Estimates, from a fitted model

Columns: ML-estimated band gap E_g [electron volts]; ML-estimated ΔH_f [eV/atom]
Co0.07Ni0.93S | 0.50 -0.50
Al0.7In0.3As | 2.0 -0.50
CsSn0.14Ge0.86Cl3 | 3.1 -1.6
InFeZnO4 | 2.2 -1.8
SnS0.65Se0.35 | 1.0 -0.51
Sr2YPO6 | 6.1 -3.4
Co2AlF9 | 3.3 -2.7
EuNbAgS4 | 1.5 -1.3
SrTb2NiO5 | 2.4 -3.1
Cu0.99Fe0.01O | 1.5 -0.79
Sm8B2S15 | 2.4 -2.0
NaIn(SO3)2 | 4.8 -1.6
Ce2TeS2 | 1.7 -2.2
Na0.26K0.74AsSe2 | 1.9 -0.65
LaCr0.9Fe0.1O3 | 2.4 -3.1
Cs4WBr2O4 | 4.4 -2.1